Predictions of a model fitted to DFT:

ML-HSE06 with spin–orbit coupling run on GaAs/Al₀.₅Ga₀.₅As₀.₇₅P₀.₂₅ heterostructure, strained to Ge (110) (remark: this method failed a lab check) finished: valence band lineup (GaAs measured from Al₀.₅Ga₀.₅As₀.₇₅P₀.₂₅) = 0.38 eV
ML-r²SCAN with HSE06 band edges run on Cu1 In1 Ni1 S4 (No. 82), Tb atom occupying an In lattice site (remark: further charges may be stable; 4f levels left out) finished: trap level Et − Ev (+1/0) = 0.29 eV
ML-DFT (r2SCAN) run on RuPdZnIn (F-43m, #216) (remark: without LO-TO splitting) finished: top zone-centre optical mode = 209 1/cm
ML-HSE06 with spin–orbit coupling run on GaAs/Al₀.₉₃₇₅Ga₀.₀₆₂₅P₀.₆₂₅Sb₀.₃₇₅ heterostructure, strained to AlAs (001) (remark: this method failed a lab check) finished: conduction band lineup (Al₀.₉₃₇₅Ga₀.₀₆₂₅P₀.₆₂₅Sb₀.₃₇₅ measured from GaAs) = 0.01 eV
ML-r²SCAN with HSE06 band edges run on In₂AsP (110) contacted by Ni₂B (remark: this method failed a lab check) finished: Schottky barrier height for electrons = -0.12 eV
ML-DFT (r2SCAN) run on Nd₃SbSe₃ (R3c, #161), calculated at 300 K finished: lattice thermal conductivity without isotope scattering = 1.50 W m⁻¹ K⁻¹
ML-DFT (r2SCAN) run on Ca4Zn2RaO2S5 (C2/m) finished: ΔHf = -2.19 eV/atom
ML-r²SCAN+rVV10 with HSE06 band edges run on AlInAs₂ (100) [zincblende (110)] contacted by ZrN (100), fit 4 (remark: this method failed a lab check) finished: Schottky barrier height for electrons = 0.78 eV
ML-DFT (r2SCAN) run on (010) Ca₃Ag₂Hg₃Sb₂O₁₂ surface (P1, #1) finished: ionization energy = 5.57 eV
ML-DFT (r2SCAN) run on W₃Re/a-ZrO₂ stack (remark: a learned potential made the glass; this method failed a lab check) finished: effective work function of the metal on the dielectric = 4.08 eV
ML-r²SCAN+rVV10 run on BeSbAsS (P3m1, #156) finished: B0 = 54 GPa
ML-DFT (r2SCAN) run on a-Zr₀.₅₉Ti₀.₂₁Ta₀.₁B₀.₁ (remark: a learned potential made the glass) finished: formation energy E_f = 0.05 eV/atom